ML-r2SCAN+rVV10 predicts that monoclinic Sr₅H₃₀Br₆N₁₀Cl₄ (Pm) (remark: without LO-TO splitting) has a highest zone-center phonon of 3775 cm-1. ML-GGA-PBEsol gives CoRh4Ir2 (R-3m) a shear modulus of 174 GPa. ML-r2SCAN meta-GGA predicts that a-La₀.₆₆Y₀.₂₉Zr₀.₀₅O₁.₅₂₅ (remark: a learned potential made the glass) has a static dielectric constant of 24.1. ML-r2SCAN+rVV10 gives cubic nitrosonium hexafluoroarsenate (Pa3̄) a bulk modulus of 25.6 GPa. ML-r2SCAN+rVV10 gives GeSi2P4 (P-42m) a shear modulus of 53 GPa. ML-r2SCAN+rVV10 gives tetragonal strontium fluorochloride (P4/nmm) a predicted band gap of 6.46 eV. ML-r2SCAN+U predicts that monoclinic ScV₃O₉ (C2/c) has a predicted band gap of 2.97 eV. an ML model of a learned potential predicts that a-Ga₀.₀₉Ge₀.₃Si₀.₅₂As₀.₀₉ has a density of 4.22 g/cm³. ML-r2SCAN+rVV10 gives ZrRh₃(111) on TiO₂(101) (P4₂/mnm) (remark: this method failed a lab check) a work of separation of 2.28 J/m². ML-r2SCAN on a learned potential's paths gives Pt vacancy migration in cubic BaSrPt (F4̄3m) (path: the easiest) a migration barrier of 1.71 eV. ML-r2SCAN meta-GGA gives triclinic Ca₃Al₃N₅ (P1̄) an electronic permittivity of 4.73. ML-r2SCAN meta-GGA gives the (0001) surface plane of rhombohedral manganese carbodiimide (R3̄m) (from the bulk band edges) an ionization potential of 4.78 eV. ML-r2SCAN meta-GGA gives Ta₀.₆₂Ir₀.₃₂Ge₀.₀₆ metallic glass (remark: a learned potential made the glass; the modulus is about 15% above a fully relaxed glass's) a Young's modulus of 168 GPa. ML-r2SCAN, quasi-harmonic to first order predicts that CrGe4 (Pmma) has a mean linear thermal expansion at 300 K by r2SCAN of 12.0 10⁻⁶/K. ML-HSE06+SOC gives In0.625Al0.375P/In0.25Al0.75As0.3125P0.6875 on InP(001) (remark: this method failed a lab check) an electron barrier from the first layer into the second of -0.24 eV. ML-r2SCAN+rVV10 predicts that CuZn(110) deposited on Sb₂O₃(100) (valentinite structure) (remark: this method failed a lab check) has a work of separation of 0.36 J/m².